These calculated values have been blurred a little, so none is exact

## 4H-SiC, nearest-neighbour configuration of the B_Si substitutional defect and one O atom in an interstitial position
approximate HSE06 results
remark: B_Si–O_i can rearrange into a lower defect
transition level for 0/-1 relative to the VBM: 0.88 eV